These calculated values have been blurred a little, so none is exact.

The approximate r2SCAN number for the E_bind (energy released on pairing) for C_O⁻¹ + Hf_Si⁰ → (C_O–Hf_Si)⁻¹ of C on O's site next to Hf on Si's site in α-quartz SiO2 (P3221) (remark: C_O–Hf_Si(-1) has rearranged away from the named sites) is about 0.76 eV.
Property: work of separation with slabs frozen at the interface geometry; system: CuSr deposited on amorphous SiO2 (remark: a learned potential made the glass); approximate r2SCAN value: about 1.97 J/m2.
Note that the approximate HSE06 band line-up shift (GaP minus Si) for Mg_Si at the GaP/Si(001) heterointerface (1.69×10¹⁴ per cm²) is 0.47 eV.
The table lists the approximate r2SCAN+rVV10 with HSE06 band edges Schottky barrier height for electrons for a P-3m1 Sc2C(0001) contact on P3121 GeO2(10-10) (remark: this method failed a lab check: a barrier's change between two metals on one substrate) as about 0.27 eV.
The predicted (-1/-2) thermodynamic transition level above the valence band edge for Ga on Sn's site next to In on Sn's site in rutile SnO2 (P42/mnm), using approximate r2SCAN, is about 0.78 eV.
Using approximate r2SCAN, we find that the minimum computed energy of the pair at 4.31 Å relative to the pair at its shortest separation (total charge +4) for the F_O–Mo_In center in cubic diindium trioxide is -0.16 eV.
Checked the approximate HSE06 (+1/0) thermodynamic transition level below the conduction band edge for Al on Si's site next to interstitial O in β-Si3N4 (P63/m) and got 5.38 eV.
Next is the Cl_Se–In_Zn center in ZnSe (zinc monoselenide), where approximate HSE06 puts the E_bind (energy released on pairing) for neutral pair from neutral constituents at about 0.76 eV.
